A fitted model's guesses for real and hypothetical materials

With ML-HSE06 + SOC, we obtain for an In0.6875Al0.3125As/InAs0.5Sb0.5 heterostructure, strained to InP (001) (remark: this method failed a lab check) a conduction band step from In0.6875Al0.3125As to InAs0.5Sb0.5 of -0.1 eV. Calculations on an In0.3125Ga0.6875P/Al0.3125Ga0.6875P heterostructure, strained to In0.0625Al0.9375P (110) with ML-HSE06 + SOC (remark: this method failed a lab check) yield a conduction band step from In0.3125Ga0.6875P to Al0.3125Ga0.6875P of 0.0 eV.